crystal, space group, system, functional, remark, result
Rb2O(100)/RuAs2(001) junction, -, -, ML-r²SCAN+rVV10 with HSE06 band edges, -, valence offset (film less substrate) -0.10 eV
Y4ZnPt3, I4/mcm, -, ML-r2SCAN meta-GGA, -, shear modulus 25.4 GPa
CeBC (001), #63, -, ML-GGA-PBEsol, -, surface energy 1.65 J/m²
NiPd3O6, #65, -, ML-HSE06 hybrid DFT, -, static dielectric constant 14.2
amorphous Ge29Te32Se39, -, -, ML-r²SCAN+rVV10, a learned potential made the glass, Young's modulus 17.6 GPa
YSbSe (001), #64, -, ML-r2SCAN meta-GGA, -, work function 4.98 eV
amorphous 26.4La2O3·52.7HfO2·8.8Al2O3·12.2ZrO2, -, -, ML-r²SCAN+rVV10, a learned potential made the glass, formation energy -3.70 eV/atom
Co2NiIr3 (221), #65, -, ML-r2SCAN meta-GGA, -, work function 5.19 eV
LiPbRhF6, #163, -, ML-r2SCAN meta-GGA, -, static dielectric constant 10.5
TmGaB4, #191, -, ML-r2SCAN meta-GGA, -, bulk modulus 177 GPa
BaZn2Zr2O7, #63, -, ML-r2SCAN meta-GGA, -, mean electron effective mass 0.67 electron masses
Al4Cu5Au5, #31, -, ML-GGA-PBEsol, -, resistivity at 300 K 10.8 μΩ cm
AgZnGaS3, #20, "(Ag_Ga + Ga_Ag) defect complex, charge: 0", ML-r2SCAN meta-GGA, -, energy to exchange two nearby atoms 1.58 eV
amorphous Ge52As7Te41, -, -, ML-r²SCAN+rVV10, a learned potential made the glass, density 5.45 g/cm³
Pm-3n V3Sn(110) on F-43m LiZnP(110), -, -, ML-r²SCAN+rVV10 with HSE06 band edges, this method failed a lab check, electron barrier 0.78 eV
Mn3WO4(OH)8, #2, -, ML-HSE06 hybrid DFT, -, predicted band gap 2.39 eV